## Rb4Mn2O7 (C2/m)
ML-r2SCAN+U results
average electron effective mass: 9 m_e

## MgAl2Te4 (I-42m)
ML-r2SCAN+rVV10 results
average electron effective mass: 0.3 m_e

## MgV2O6 (C2)
ML-r2SCAN+U results
average electron effective mass: 5 m_e

## Ba3BeSb2O9 (P2_1/c)
ML-r2SCAN results
average electron effective mass: 0.5 m_e

## SrThP2 (P3m1)
ML-r2SCAN, without spin-orbit coupling, over all directions results
average electron effective mass: 0.5 m_e

## Y2Sc2Bi18RuO36 (C2/c)
ML-r2SCAN results
average electron effective mass: 7 m_e

## Ca3P3O10Br (P2_12_12_1)
ML-r2SCAN results
average electron effective mass: 0.5 m_e

## Li4ZrSe4 (I-42m)
ML-r2SCAN results
average electron effective mass: 1.5 m_e

## HgCd2BeTe4 (Ama2)
ML-r2SCAN+rVV10 results
average electron effective mass: 0.12 m_e

## K2MnPu3O12 (C2/m)
ML-r2SCAN results
average electron effective mass: 3 m_e

## Sr2CaBiP (P4/mmm)
ML-r2SCAN+rVV10 results
average electron effective mass: 0.15 m_e

## C16H15Cl2NO2S (P-1)
ML-r2SCAN+rVV10 results
average electron effective mass: 8 m_e

## NiSc3O6 (Pa-3)
ML-r2SCAN+U results
average electron effective mass: 10 m_e

## Ba2Mo2O4(OH)F7 (P1)
ML-r2SCAN results
average electron effective mass: 9 m_e

## RhSeI (P3m1)
ML-r2SCAN+rVV10 results
average electron effective mass: 0.7 m_e

## Y5O4F7 (Aea2)
ML-r2SCAN results
average electron effective mass: 1.5 m_e

## C24H16Cd2N14O6 (P-1)
ML-r2SCAN+rVV10 results
average electron effective mass: 10 m_e

## Ge2F8ClLi5O (P-1)
ML-r2SCAN+rVV10 results
average electron effective mass: 1.7 m_e

## Cu2MgHfO4 (P2/m)
ML-r2SCAN results
average electron effective mass: 0.7 m_e

## YBiOSe2 (C2)
ML-r2SCAN results
average electron effective mass: 0.4 m_e

## HgZnSnS4 (R3m)
ML-r2SCAN+rVV10 results
average electron effective mass: 0.15 m_e

## (N2H6)2(N2H5)2(P6O18) (P-1)
ML-r2SCAN+rVV10 results
average electron effective mass: 0.6 m_e

## BaMn2(PO4)2 (P-1)
ML-r2SCAN+U results
average electron effective mass: 0.5 m_e

## Ag2BeSiO4 (P1)
ML-r2SCAN results
average electron effective mass: 0.5 m_e